Compound & Symmetry & System & Method & Remark & Result \\
\hline
YbSi$_2$(11$\bar{2}$0) [P6/mmm] contact to AlGaN$_2$(010) [Pmc2$_1$] [wurtzite (10-10)], fit 3 & - & - & ML-r²SCAN+rVV10 with HSE06 band edges & this method failed a lab check & electron barrier 1.9 eV \\
cubic Cr$_2$Rh & Fd$\bar{3}$m, #227 & neutral vacancy on the Cr sublattice (V$_{Cr}$), chromium chemical potential at its upper limit & ML-r2SCAN meta-GGA & - & formation energy 1.7 eV \\
Mn in the Mo matrix (T = 550 K) & - & - & ML-r2SCAN meta-GGA & - & free energy of segregation to grain boundaries -0.4 eV \\
Si(111)/NbAl$_3$ interface, with interfacial Ba & - & - & ML-r2SCAN meta-GGA & - & interface energy 1.1 J/m² \\
PbCuO2 & P-3m1 & - & ML-r²SCAN+U and HSE06 & - & electronic permittivity 5.5 \\
crystalline WAlC2 on amorphous Al2O3 with 4.5 O/nm² between them & - & - & ML-r2SCAN meta-GGA & a learned potential made the glass & unrelaxed work of separation 2.5 J/m² \\
MoB2O6 & Pmn21 & (010) surface & ML-r²SCAN+U & - & ionization potential 8.3 eV \\
rhombohedral Ba$_5$O$_6$ & R3c, #161 & - & ML-HSE06 hybrid DFT & - & estimated band gap 3.7 eV \\
monoclinic Fe$_{12}$Ni$_7$P$_{10}$Sc$_6$ & C2/m, #12 & - & ML-r2SCAN meta-GGA & - & plasma frequency 1.6 eV \\
tetragonal thorium diarsenide & - & (100) slab & ML-r²SCAN+rVV10 & - & work function 4.1 eV \\
orthorhombic SSc$_5$Te$_5$ & Pnma, #62 & (101) slab & ML-RPBE & - & adsorption energy of O by RPBE -2.2 eV \\
Fm-3m CoSi2(110) on P-4m2 AlInP2(112) [zincblende (110)] & - & - & ML-r²SCAN+rVV10 & this method failed a lab check & work of separation 2.1 J/m² \\
rhombohedral Al$_4$As$_4$TeZn & R3m, #160 & - & ML-DD-r²SCANH with spin-orbit coupling & - & estimated band gap 1.9 eV \\
GaSb(100) [F$\bar{4}$3m]/Ta$_3$N$_5$(110) [Cmcm] stack & - & - & ML-r²SCAN+rVV10 with HSE06 band edges & - & valence offset (film less substrate) 2.2 eV \\
monoclinic O$_8$Pt$_3$Sn & Pm, #6 & temperature: 300 & ML-r2SCAN meta-GGA & - & mean lattice thermal conductivity with one isotope of each element at 300 K by the Boltzmann equation in r2SCAN 55 W/(m K) \\
2L-MgAl$_2$Te$_4$ & - & - & ML-r²SCAN+rVV10 & this method failed a lab check & work of separation 0.23 J/m² \\
cubic NiSn$_2$Ti$_8$ & Fm$\bar{3}$m, #225 & - & ML-r2SCAN meta-GGA & - & plasma frequency 1.7 eV \\
2L-Ta$_3$WSe$_8$ & - & - & ML-r²SCAN+rVV10 & this method failed a lab check & work of separation 0.36 J/m² \\
zincblende cobalt mononitride & - & (111) slab & ML-r2SCAN meta-GGA & - & adsorption energy of F by r2SCAN -0.4 eV \\
Hf in the Al matrix (T = 700 K) & - & - & ML-r2SCAN meta-GGA & - & free energy of segregation to grain boundaries -0.3 eV \\
RaSeF & C2/m & - & ML-r²SCAN+rVV10 & - & estimated band gap 2.1 eV \\
tetragonal BaP$_6$Pt$_4$ & I$\bar{4}$2m, #121 & - & ML-r2SCAN meta-GGA & - & plasma frequency 1.6 eV \\
rhombohedral As$_2$STe$_2$ & R$\bar{3}$m, #166 & (0001) slab & ML-r²SCAN+rVV10 & - & ionization potential 5.0 eV \\
monoclinic CO$_6$Os$_2$ & C2/c, #15 & - & ML-r²SCANh & - & electronic permittivity 7.1 \\